Calculated results with some random noise added

At the approximate DFT-HSE06 level, the oxygen–vacancy complex (O_{P}–V_{P}) in InP (remark: the host may rearrange around O_P–v_P(+2)) shows a pair binding energy for (O_{P}–V_{P})^{2+} formed from O_{P}^{+} + V_{P}^{+} (positive = bound) of 0.54 eV.

At the approximate DFT-HSE06 level, a hafnium–oxygen divacancy (V_{Hf}–V_{O}) in polar orthorhombic HfO2 in Pca2_1 (remark: v_Hf(-4) may not be converged; v_Hf can rearrange into a lower defect) shows a pair binding energy for (V_{Hf}–V_{O})^{2-} formed from V_{Hf}^{4-} + V_{O}^{2+} (positive = bound) of 3.11 eV.

According to approximate DFT-HSE06, the fluorine–tungsten complex (F_{S}–W_{Mo}) in 2H-MoS2 in P6_3/mmc has a pair binding energy for (F_{S}–W_{Mo})^{+} formed from F_{S}^{+} + W_{Mo}^{0} (positive = bound) of -0.14 eV.

According to approximate DFT-HSE06, a vacancy of O next to a vacancy of O in HfSiO4 in I41/amd (remark: some electrons of v_O(-3) may be the host's own) has a pair binding energy for EF at the CBM (positive = bound) of -1.24 eV.